AuCa3NiSeZr3 [No. 25] | ML-DFT (r2SCAN) | R(633 nm): 52.4 %